Surrogate-model predictions

formula & method & remark & work of separation [J/m²] \\
\hline
Im-3m Fe(110) on Pnma BaH2(100) & ML-estimated r2SCAN+rVV10 & this method failed a lab check: work of separation & 1.76 \\
TaN(10-10) (P-6m2) on a WC(10-11) (P-6m2) substrate & ML-estimated r2SCAN+rVV10 & - & 3.71 \\
film of Pt3Sn(111) on MoSi2(001) (molybdenum disilicide structure) & ML-estimated r2SCAN+rVV10 & this method has passed no lab check, and failed one on pairs that react & 3.56 \\
Cmcm Pd3Te2(110) on Fd-3m Ge(100) & ML-estimated r2SCAN+rVV10 & this method failed a lab check: work of separation & 1.8 \\
Pb(100) (Fm-3m) on a Th2N2Te(101) (I4/mmm) substrate & ML-estimated r2SCAN+rVV10 & this method failed a lab check: work of separation & 0.7 \\
Fm-3m Cu(110) on R-3m NaErS2(10-14) & ML-estimated r2SCAN+rVV10 & this method failed a lab check: work of separation & 1.18 \\
Fd-3m Ti2C(111) on R-3m RbTmO2(0001) & ML-estimated r2SCAN+rVV10 & this method failed a lab check: work of separation & 0.51 \\
LaCu2(10-11) (P6/mmm) on a ScPd3(110) (Pm-3m) substrate & ML-estimated r2SCAN+rVV10 & - & 3.41 \\
CaF2(111) (Fm-3m) on an AgScSe2(0001) (P-3m1) substrate & ML-estimated r2SCAN+rVV10 & - & 0.46 \\
MoTe2(0001) (P63/mmc) on an InN(11-20) (P63mc) substrate & ML-estimated r2SCAN+rVV10 & - & 0.47 \\
LaAlO3(01-12) (R-3c) on a Sr2TiO4(001) (I4/mmm) substrate & ML-estimated r2SCAN+rVV10 & - & 1.13 \\
film of Be(0001) on TiAl-terminated Ti3AlN(001) (antiperovskite structure) & ML-estimated r2SCAN+rVV10 & this method has passed no lab check, and failed one on pairs that react & 2.88 \\
Zr(0001) on WO3(001) (monoclinic tungsten trioxide structure) & ML-estimated r2SCAN+rVV10 & this method failed a lab check: a work of adhesion's change between two substrates & 3.44 \\
Pm-3m MgAu(111) on P6/mmm NbAu2(11-20) & ML-estimated r2SCAN+rVV10 & - & 2.57 \\
NbIr(101) (P4/mmm) on a Ni2Ge(100) (Pnma) substrate & ML-estimated r2SCAN+rVV10 & - & 3.42 \\
LuIr2(110) (Fd-3m) on a NdHg(110) (Pm-3m) substrate & ML-estimated r2SCAN+rVV10 & - & 3.47 \\
film of Zn(0001) on BN(110) (zinc blende structure) & ML-estimated r2SCAN+rVV10 & this method failed its lab check & 0.62 \\
GeTe(11-20) (R3m) on an InGaAs2(100) (P-4m2) [zincblende (110)] substrate & ML-estimated r2SCAN+rVV10 & - & 0.52 \\
GaF3(01-12) (R-3c) on a K2Pt(110) (Fm-3m) substrate & ML-estimated r2SCAN+rVV10 & - & 0.81 \\
MnBi(10-10) (P63/mmc) on a BaHfN2(001) (P4/nmm) substrate & ML-estimated r2SCAN+rVV10 & this method failed a lab check: work of separation & 0.64 \\
I-42d CuGaS2(101) on Pm-3m PbTiO3(110) & ML-estimated r2SCAN+rVV10 & - & 0.79 \\
R-3m CuAlO2(01-12) on Ibam SiSe2(010) & ML-estimated r2SCAN+rVV10 & - & 0.41 \\
YPO4(110) (I41/amd) on a PbF4(001) (I4/mmm) substrate & ML-estimated r2SCAN+rVV10 & - & 0.7 \\
R3m NiS(11-20) on P-3m1 MgO2H2(0001) & ML-estimated r2SCAN+rVV10 & this method failed a lab check: work of separation & 0.39 \\
Ti3Se4(10-10) (P63/m) on a Zr2InN(10-10) (P63/mmc) substrate & ML-estimated r2SCAN+rVV10 & - & 1.09 \\
Fm-3m ErSb(100) on P4/nmm InBi(001) & ML-estimated r2SCAN+rVV10 & - & 0.55 \\
WSi2(001) (I4/mmm) on a Mo5Si3(100) (I4/mcm) substrate & ML-estimated r2SCAN+rVV10 & - & 4.33 \\
CoPt(100) (P4/mmm) on a MoO2(100) (P42/mnm) substrate & ML-estimated r2SCAN+rVV10 & - & 1.93 \\
Cmcm VB(001) on I-42d AgAlSe2(110) & ML-estimated r2SCAN+rVV10 & this method failed a lab check: work of separation & 1.79 \\
I41/amd ScVO4(100) on R-3m GaGeTe(0001) & ML-estimated r2SCAN+rVV10 & - & 0.3 \\
ZrS2(0001) (P-3m1) on a Ba2ZnN2(101) (I4/mmm) substrate & ML-estimated r2SCAN+rVV10 & - & 0.7 \\
Zr2N2S(0001) (P63/mmc) on a K2Te(111) (Fm-3m) substrate & ML-estimated r2SCAN+rVV10 & - & 0.27 \\